Machine-learning estimates, not calculations

{"formula": "MgCu₂(100) deposited on copper vanadium selenide (100)", "xc": "surrogate r²SCAN+rVV10", "remark": "this method failed a lab check: work of separation", "work of separation [J/m^2]": 1.2}
{"formula": "Ba₃In₂O₆(001) deposited on tetragonal lead titanate (210)", "xc": "surrogate r²SCAN+rVV10", "work of separation [J/m^2]": 1.55}
{"formula": "palladium diselenide (001) deposited on YCuS₂(100)", "xc": "surrogate r²SCAN+rVV10", "work of separation [J/m^2]": 0.42}
{"formula": "discandium carbide (0001) deposited on chromium nitride (100)", "xc": "surrogate r²SCAN+rVV10", "remark": "this method failed a lab check: work of separation", "work of separation [J/m^2]": 2.89}
{"formula": "iridium(100) deposited on YIr₂(111)", "xc": "surrogate r²SCAN+rVV10", "work of separation [J/m^2]": 4.95}
{"formula": "tantalum nitride (101̄0) (P6̄m2) deposited on Gd₃BiO₃(201̄)", "xc": "surrogate r²SCAN+rVV10", "remark": "this method failed a lab check: work of separation", "work of separation [J/m^2]": 1.7}
{"formula": "P6/mmm TaB2(10-11) on Pnnm CuSe2(101)", "xc": "surrogate r²SCAN+rVV10", "work of separation [J/m^2]": 1.65}
{"formula": "scandium antimonide (100) deposited on niobium diselenide (0001)", "xc": "surrogate r²SCAN+rVV10", "work of separation [J/m^2]": 0.57}
{"formula": "niobium-germanium(110) deposited on Ba₂HfS₄(001)", "xc": "surrogate r²SCAN+rVV10", "remark": "this method failed a lab check: work of separation", "work of separation [J/m^2]": 1.43}
{"formula": "tin(100) deposited on osmium diantimonide (110)", "xc": "surrogate r²SCAN+rVV10", "remark": "this method failed a lab check: work of separation", "work of separation [J/m^2]": 0.87}
{"formula": "α-W(110) deposited on titanium diantimonide (101)", "xc": "surrogate r²SCAN+rVV10", "work of separation [J/m^2]": 3.58}
{"formula": "Os(0001) on Bi2O3(010) (bismite structure)", "xc": "surrogate r²SCAN+rVV10", "remark": "this method failed a lab check: a work of adhesion's change between two substrates", "work of separation [J/m^2]": 1.12}
{"formula": "titanium digermanide (111) deposited on Ti₆Ge₅(011)", "xc": "surrogate r²SCAN+rVV10", "work of separation [J/m^2]": 3.12}
{"formula": "aluminum(110) deposited on zinc tungstate (110)", "xc": "surrogate r²SCAN+rVV10", "remark": "this method failed a lab check: work of separation", "work of separation [J/m^2]": 1.73}
{"formula": "Ni₃Sn₄(001) deposited on aluminum phosphide (100)", "xc": "surrogate r²SCAN+rVV10", "remark": "this method failed a lab check: work of separation", "work of separation [J/m^2]": 1.39}
{"formula": "copper(100) deposited on fcc cobalt(111)", "xc": "surrogate r²SCAN+rVV10", "work of separation [J/m^2]": 3.51}
{"formula": "YAg(110) deposited on Cu₂ZnSiTe₄(001)", "xc": "surrogate r²SCAN+rVV10", "remark": "this method failed a lab check: work of separation", "work of separation [J/m^2]": 1.5}
{"formula": "iron platinum (100) deposited on lanthanum hafnate (110)", "xc": "surrogate r²SCAN+rVV10", "remark": "this method failed a lab check: work of separation", "work of separation [J/m^2]": 1.11}
{"formula": "P6422 TaSi2(10-11) on P-3m1 La2O2Se(0001)", "xc": "surrogate r²SCAN+rVV10", "remark": "this method failed a lab check: work of separation", "work of separation [J/m^2]": 1.29}
{"formula": "praseodymium aluminate (0001) deposited on distrontium germanide (100)", "xc": "surrogate r²SCAN+rVV10", "work of separation [J/m^2]": 1.14}
{"formula": "Ta(110) on TiSi2(010) (C49 structure)", "xc": "surrogate r²SCAN+rVV10", "remark": "this method has passed no lab check, and failed one on pairs that react", "work of separation [J/m^2]": 4.3}
{"formula": "NbPd₃(101) deposited on Sr₂SnS₄(100)", "xc": "surrogate r²SCAN+rVV10", "remark": "this method failed a lab check: work of separation", "work of separation [J/m^2]": 1.6}
{"formula": "lithium bromide (100) deposited on CaGe₂O₅(010)", "xc": "surrogate r²SCAN+rVV10", "work of separation [J/m^2]": 0.53}
{"formula": "iron rhodium (100) deposited on chromium antimonide (0001)", "xc": "surrogate r²SCAN+rVV10", "work of separation [J/m^2]": 3.62}